Approximate values from a learned model for known or invented materials:

| compound | theory | result |
|---|---|---|
| junction between GaSb₀.₈₁₂₅As₀.₁₈₇₅ and AlSb₀.₆₂₅As₀.₃₇₅ on a (001) Al₀.₅₆₂₅Ga₀.₄₃₇₅As substrate | ML-HSE06 + spin-orbit coupling | predicted band gap of GaAs₀.₁₈₇₅Sb₀.₈₁₂₅ 0.57 eV |
| ZnS0.25Te0.75/Hg0.3125Cd0.6875S0.625Se0.375 on InAs(110) | ML-HSE06 + spin-orbit coupling | predicted band gap of ZnS₀.₂₅Te₀.₇₅ 1.34 eV |